Estimated by a model fitted to DFT

At the surrogate r²SCAN+rVV10 level, Pnma LaYO3(001) on Fm-3m Cs2GeF6(110) shows a work of separation of 0.57 J/m².
According to surrogate r²SCAN+rVV10, RuAl(110) on Ta-ended TaN(0001) (ε-TaN structure) (remark: this method has passed no lab check, and failed one on pairs that react) has a work of separation of 5.43 J/m².
According to surrogate r²SCAN+rVV10, R-3m Ba2NF(01-12) on I4/mmm Rb2HgO2(001) has a work of separation of 0.62 J/m².
According to surrogate r²SCAN+rVV10, Cmcm Pd$_3$S(110) grown on P4/mbm V$_3$B$_2$(100) has a work of separation of 4.65 J/m².
At the surrogate r²SCAN+rVV10 level, Ti(0001)/TaSi$_2$(10−11) (C40 type) (remark: this method has passed no lab check, and failed one on pairs that react) shows a work of separation of 4.3 J/m².
At the surrogate r²SCAN+rVV10 level, I4/mcm TlInSe$_2$(110) grown on P4$_2$/mnm SnO$_2$(110) shows a work of separation of 0.67 J/m².
At the surrogate r²SCAN+rVV10 level, Pm-3m SrHg(100) grown on P-3m1 Sm$_2$O$_2$Se(01-11) (remark: this method failed a lab check: work of separation) shows a work of separation of 1.49 J/m².
According to surrogate r²SCAN+rVV10, Fd-3m LaMg$_2$(111) grown on Pbcn Mo$_2$C(101) has a work of separation of 3.13 J/m².